# Values estimated by a neural network for known or invented materials (not calculations)

At the ML-r2SCAN+rVV10 level, amorphous Sc81Si10Zr9 oxide (remark: a learned potential made the glass) shows an E-modulus of 133 GPa. At the ML-r2SCAN level, Ni$_{68}$P$_{18}$Co$_8$B$_6$ glass (remark: a learned potential made the glass; the modulus is about 15% above a fully relaxed glass's) shows an E-modulus of 124 GPa. At the ML-r2SCAN level, a dilute Sn dopant in fcc Ga shows a solution energy referenced to the solute's elemental chemical potential of 0.8 eV. At the ML-r2SCAN+rVV10 with HSE06 band edges level, a Mg-on-Sb substitution (MgSb) in orthorhombic Sb$_2$Se$_3$ in Pnma, no. 62 (growth conditions most conducive to defect formation) (remark: further charges may be stable) shows a formation energy ΔE$_f$ with the Fermi level at the center of the bandgap of 0.3 eV.